Neural-network predictions for possibly hypothetical materials (not calculations):

ML-r2SCAN run on AcInO3 (P63cm) finished: square of the maximum thickness-mode electromechanical coupling factor = 0.11 %
ML-r2SCAN run on BaInH5 (P2_1) finished: vibrational Helmholtz free energy at 100 K = 123.7 meV per atom
ML-r2SCAN+rVV10 run on CuMgGaTe3(011) surface (C222_1) finished: predicted band gap at the surface = 1.11 eV
ML-HSE06 run on Y3BiO6 (P2_1/c) finished: predicted smallest valence-to-conduction band separation at the same k-point = 4.05 eV
ML-r2SCAN run on Mn2In2Si2C (I4/mmm) finished: modulus of elasticity = 119 GPa
ML-r2SCAN shifted to the HSE06 gap run on TlBSe3 (I4/mmm) finished: direct-transition absorption onset at α = 10 × 10⁴ cm⁻¹ = 2.51 eV
ML-r2SCAN with spin–orbit coupling run on AcCuBeSe3 (P2_1/m) finished: valence-band spin splitting = 0.00 meV
ML-r2SCAN and HSE06 run on Sr2Cu(HTeO3)2(TeO3)2 (P-1) finished: wavenumber of the most intense infrared band = 1877 1/cm
ML-r2SCAN run on Au2GaSn (Pmmn) finished: Im ε_inter at ħω = 5 eV = 4.19
ML-r2SCAN+U run on Cu3WO5 (P2_1/m) finished: maximum spin moment within an atomic sphere = 0.59 μB
ML-r2SCAN+U run on MgNiMnF6 (P-31c) finished: CB1–CB2 separation within the CBM spin channel = 0.01 eV
ML-r2SCAN run on CaY2CSb (P4/mmm) finished: formation enthalpy with spin-orbit coupling = -0.76 eV atom⁻¹